Hg₂P₂O₇·2H₂O in P-1 by ML-r²SCAN -> predicted band gap 2.58 eV
ZrTiGa₃ in Cm by ML-r²SCAN -> predicted band gap 0.00 eV
Sc₉Si₈Pd₃Pt₁₆ in C2/m by ML-r²SCAN -> predicted band gap 0.00 eV
Sr₂SiSe₂S₂ in R-3 by ML-r²SCAN+rVV10 -> predicted band gap 3.08 eV